ML-r2SCAN gives LaAgBa₂ (space group Fm-3m) an imaginary part of the interband dielectric function at 1.25 eV of 21.0.
ML-r2SCAN gives Pd5Au4Sn (space group Cmmm) an imaginary part of the interband dielectric function at 1.25 eV of 30.4.
ML-r2SCAN predicts that Ti₃Nb₂Ta₄ (space group P-3m1) has an imaginary part of the interband dielectric function at 1.25 eV of 25.2.
ML-r2SCAN predicts that O₃AgMg₄ (space group Pmmn) has an imaginary part of the interband dielectric function at 1.25 eV of 3.84.
ML-r2SCAN predicts that AgZn2YAl (space group P21/m) has an imaginary part of the interband dielectric function at 1.25 eV of 25.9.
ML-r2SCAN predicts that ScSrSi₄ (space group Pbam) has an imaginary part of the interband dielectric function at 1.25 eV of 31.6.
ML-r2SCAN predicts that CoCu2Al6 (space group Immm) has an imaginary part of the interband dielectric function at 1.25 eV of 8.1.
ML-r2SCAN predicts that Al₂Co₈Sb (space group Imm2) has an imaginary part of the interband dielectric function at 1.25 eV of 30.8.